Machine-learning estimates, not calculations

1. zinc-blende InP, Ag on In's site next to C on P's site: surrogate HSE06 (remark: shallow levels aren't counted) transition level above valence band (-1/-2) 0.63 eV
2. SiGe, ordered as zinc blende (the real alloy is random), Se_Ge-Na_i complex: ML-estimated HSE06 (remark: shallow levels aren't counted) transition level above valence band (0/-1) 1.06 eV
3. beta-Si3N4 in P63/m, nearest-neighbour pair of an extra C atom between lattice sites and Hf at a site normally held by Si: ML-estimated HSE06 (remark: shallow levels aren't counted) location of ε(-1/-2) above the valence band edge 3.65 eV
4. HfO2 in Pca21, As_Hf-C_Hf complex: ML-HSE06 (remark: shallow levels aren't counted) +1/-1 charge-state transition energy above the VBM 3.29 eV
5. bixbyite In2O3 in Ia-3, Si_In-Co_i complex: ML-predicted HSE06 (remark: shallow levels aren't counted) position of the +4/+3 level above the VBM 0.62 eV
6. monoclinic ZrO2, W at a site normally held by Zr paired with the Ga_Zr substitutional defect at nearest-neighbour distance: surrogate HSE06 (remark: shallow levels aren't counted) transition level for +2/+1 relative to the VBM 0.41 eV
7. 3C-GaP, pair made of an O interstitial and a vanadium interstitial: ML-predicted DFT-HSE06 (remark: shallow levels aren't counted) (+1/0) donor level above the valence band 1.76 eV
8. wurtzite GaN, F on the N sublattice as a nearest neighbour of interstitial N: ML-HSE06 (remark: shallow levels aren't counted) transition level for +2/+1 relative to the VBM 0.32 eV
9. 2H-WS2, iron at a tungsten site paired with substitutional titanium on the tungsten sublattice: ML-estimated HSE06 (remark: shallow levels aren't counted) -1/-2 thermodynamic level (from VBM) 0.79 eV
10. diamond, Au on C's site next to interstitial Li: estimated HSE06 (remark: shallow levels aren't counted) transition level above valence band (0/-1) 2.6 eV
11. alpha-quartz GeO2 in P3121, one F atom in an interstitial position paired with one In atom in place of a host Ge atom at nearest-neighbour distance: estimated HSE06 (remark: shallow levels aren't counted) ε(+1/0) above the valence band maximum 0.38 eV
12. wurtzite BeO, Cu_Be-H_i pair: estimated HSE06 (remark: shallow levels aren't counted) location of ε(+2/+1) above the valence band edge 0.22 eV
13. beta-Ga2O3 in C2/m, Fe_Ga-Nb_Ga complex: ML-predicted HSE06 (remark: shallow levels aren't counted) thermodynamic charge transition level (0/-1) from the valence band 4.01 eV
14. rock-salt MgO, V_Mg-V_Mg pair: ML-estimated HSE06 (remark: shallow levels aren't counted) location of ε(-1/-2) above the valence band edge 1.35 eV
15. hexagonal BN, chlorine interstitial beside a vacancy on the boron site: estimated HSE06 (remark: shallow levels aren't counted) transition level above valence band (+1/0) 0.57 eV
16. crystalline InGaZnO4, with Ga and Zn ordered in rows, nearest-neighbour configuration of the O-on-Zn substitution and a single Ga atom replacing Zn: surrogate HSE06 (remark: shallow levels aren't counted) ε(+1/0) − E_V 2.39 eV
17. 4H-SiC, Be on Si's site next to O on Si's site: ML-predicted HSE06 (remark: shallow levels aren't counted) ε(0/-1) above the valence band maximum 1.58 eV
18. germanium, complex of a lithium interstitial and an extra, interstitial sodium atom: ML-estimated HSE06 (remark: shallow levels aren't counted) thermodynamic +2/0 level above the valence band 0.62 eV
19. fluorite CaF2, B occupying one Ca site immediately neighbouring a single Mn interstitial: ML-HSE06 (remark: shallow levels aren't counted) ε(+2/+1) referenced to the valence band edge 5.74 eV
20. hexagonal La2O3, single As atom replacing La as a nearest neighbour of one N atom in place of a host O atom: ML-estimated HSE06 (remark: shallow levels aren't counted) (+5/+4) level measured from the valence band maximum 1.64 eV
21. α-quartz SiO2, O_i defect adjacent to Cr at an interstitial site: surrogate HSE06 (remark: shallow levels aren't counted) thermodynamic +1/0 level above the valence band 3.11 eV
22. molybdenite (MoS2) in P63/mmc, N in place of one S atom paired with a Zr atom occupying a Mo site: surrogate HSE06 (remark: shallow levels aren't counted) ε(-2/-3) − E_V 1.27 eV
23. zinc-blende GaAs in F-43m, Y_Ga substitution beside Ga on the As site: estimated HSE06 (remark: shallow levels aren't counted) -1/-2 level relative to the VBM 0.9 eV
24. B4 ZnO, Al occupying one Zn site in the first coordination shell of Ta on the Zn sublattice: surrogate HSE06 (remark: shallow levels aren't counted) energy of the +4/+3 transition above the valence band top 1.39 eV
25. Hf0.5Zr0.5O2 in hafnia's polar orthorhombic form, with Hf and Zr in alternate (001) planes, interstitial Cu paired with one Li atom in place of a host Hf atom at nearest-neighbour distance: ML-HSE06 (remark: shallow levels aren't counted) +2/+1 thermodynamic level (from VBM) 0.88 eV
26. ZrSiO4 in I41/amd, nearest-neighbor pair of substitutional Cd on the Zr sublattice and As on the O site: ML-predicted HSE06 (remark: shallow levels aren't counted) +3/+2 charge-state transition energy above the VBM 1.38 eV
27. rhombohedral perovskite LaAlO3, Hf_La-In_La complex: ML-estimated HSE06 (remark: shallow levels aren't counted) transition level above valence band (0/-1) 5.27 eV
28. tetragonal SrTiO3 in I4/mcm, P_O substitutional defect in the first coordination shell of a single O atom replacing Sr: surrogate HSE06 (remark: shallow levels aren't counted) (-1/-2) level measured from the valence band maximum 2.66 eV
29. w-AlN, Sb on the Al site beside a Mn_Al substitution: surrogate HSE06 (remark: shallow levels aren't counted) energy of the -1/-2 transition above the valence band top 5.51 eV
30. zinc-blende ZnSe, interstitial H next to a single Si atom replacing Zn: estimated HSE06 (remark: shallow levels aren't counted) ε(+3/+1) above the valence band maximum 0.6 eV
31. zinc-blende BAs, Al atom occupying a B site paired with a N_i interstitial: ML-estimated HSE06 (remark: shallow levels aren't counted) position of the +1/0 level above the VBM 0.33 eV
32. HfSiO4 in I41/amd, one Be atom in place of a host Si atom directly beside the Ga_Hf substitutional defect: surrogate HSE06 (remark: shallow levels aren't counted) ε(+1/0) − E_V 0.51 eV